ML estimates for materials that may not exist (not simulated directly).

At the ML-r2SCAN meta-GGA level, monoclinic BiSbCO<sub>5</sub> [#15] shows a shear modulus of 21.0 GPa.